InGaAs2 (P-4m2), Ni on the In site / ML-r²SCAN+rVV10 with HSE06 band edges (remark: further charges may be stable) / transition level above valence band (+1/0): 0.01 eV
langasite-type barium niobium gallium silicate / ML-r²SCAN (remark: without LO-TO splitting) / highest zone-center phonon: 983 cm-1
Li3TaS4 (P-43m), vacant S site / ML-DD-RSH-CAM (remark: further charges may be stable) / transition level above valence band (0/-1): 5.34 eV
Hf6N (P-3m1), (0001) surface / ML-r²SCAN / surface energy: 2.09 J/m2
SrHg2S3 (P-3m1) / ML-r²SCAN (remark: without LO-TO splitting) / highest zone-center phonon: 311 cm-1
NiPdRu (I-43m), neutral Ni vacancy, Ni-rich / ML-LDA / formation energy: 1.41 eV
Ni3Pt4Si (I4/mmm) / ML-r²SCAN / estimated band gap: 0.00 eV
P63mc MoN(10-10) on Fm-3m LiF(100) / ML-r²SCAN+rVV10 with HSE06 band edges (remark: this method failed a lab check) / electron barrier: 4.90 eV
Na15Y3Lu2Cl30 (P1) / ML-HSE06 / estimated band gap: 6.39 eV
Sc4MgPdCu2 (R-3m) / ML-r²SCAN / formation energy: -0.33 eV/atom
Ho2OTeF2 (P6_3/m) / ML-HSE06 / electronic permittivity: 4.97
AlBiS2O7F2 (P2_1) / ML-r²SCAN / shear modulus: 33.1 GPa
Rb8Ba3Co5Se6O32 (R-3), for T = 300 K / ML-r²SCAN+U / isotopically pure lattice thermal conductivity: 1.17 W/(m K)
GaAsP (6.25% P)/Al0.25Ga0.75As0.8125P0.1875 heterojunction, strained to GaAs (001) / ML-HSE06+SOC (remark: this method failed a lab check) / hole barrier from the first layer into the second: 0.18 eV
tungsten sulfide selenide (R3m), Cr on the W site / ML-r²SCAN+rVV10 with HSE06 band edges (remark: further charges may be stable) / transition level above valence band (0/-1): 0.70 eV
GeCrN2 (Pnma) / ML-r²SCAN / estimated band gap: 0.00 eV